# A fitted model's guesses for real and hypothetical materials (not simulated directly)

When Zn4Ni3Al5O16 (space group P1) is calculated with ML-HSE06 hybrid DFT, the shear modulus is 89 GPa.
When zirconium in aluminum at 500 K is calculated with ML-r2SCAN meta-GGA, the free energy of segregation to grain boundaries is -0.45 eV.
We ran ML-HSE06+SOC on Al0.6875Ga0.3125Sb/In0.3125Al0.25Ga0.4375As0.75Sb0.25 on InAs0.875P0.125(001) (remark: this method failed a lab check) and found that its hole barrier from the first layer into the second is 0.16 eV.
When RaCo₂V₂O₈ (space group I4₁/acd, tetragonal) is calculated with ML-r2SCAN+U (remark: without LO-TO splitting), the highest zone-center phonon is 907 cm-1.